Within ML-r²SCAN on a learned potential's paths, Vac(Si) migration in U2Co2Si3Ge (#12) (path: the easiest) is found to have an activation barrier for hopping of 1.23 eV. Within ML-r²SCAN on a learned potential's paths, Ba migration by the vacancy mechanism in BaSiO3 (P212121) (charge: 2, path: the easiest) is found to have an activation barrier for hopping of 0.98 eV. Within ML-r²SCAN on a learned potential's paths, Vac(Sc) migration in Sc2Si2O7 (#14) (ion charge: 3, path: the easiest) is found to have an activation barrier for hopping of 1.81 eV. Vac(Ca) migration in Ca3LaRhO6 (calcium lanthanum rhodium oxide) (#167) (ion charge: 2, path: the easiest) was studied in ML-HSE06 on a learned potential's paths, where its activation barrier for hopping equals 1.25 eV. Within ML-r²SCAN on a learned potential's paths, Sr migration by the interstitial mechanism in SrTi2O5 (Cmcm) (charge: 2, path: the easiest) is found to have an activation barrier for hopping of 1.32 eV. Vac(H) migration in C6H6KNaO7 (#2) (ion charge: 3, path: the easiest) was studied in ML-r²SCAN on a learned potential's paths, where its activation barrier for hopping equals 0.64 eV. Vac(Hg) migration in Ga5Ag5Hg6S16 (gallium silver mercury sulfide) (#6) (ion charge: 1, path: the easiest) was studied in ML-HSE06 on a learned potential's paths, where its activation barrier for hopping equals 0.78 eV. Within ML-HSE06 on a learned potential's paths, interstitial O (O(i)) diffusion in BiPO4 (#141) (path: the easiest) is found to have an activation barrier for hopping of 0.90 eV. Within ML-HSE06 on a learned potential's paths, Ag migration by the interstitial mechanism in AgInTe2 (I-42d) (charge: 1, path: the easiest) is found to have an activation barrier for hopping of 0.19 eV. Within ML-r²SCAN+rVV10 on a learned potential's paths, interstitial Mg (Mg(i)) diffusion in MgSe (magnesium selenide) (#186) (ion charge: 2, path: the easiest) is found to have an activation barrier for hopping of 0.73 eV. N migration by the vacancy mechanism in YN (F-43m) (charge: -3, path: the easiest) was studied in ML-r²SCAN on a learned potential's paths, where its activation barrier for hopping equals 2.03 eV. Within ML-r²SCAN+rVV10 on a learned potential's paths, interstitial Cd (Cd(i)) diffusion in Mg2Cd3TeS4 (#119) (ion charge: 2, path: the easiest) is found to have an activation barrier for hopping of 0.36 eV.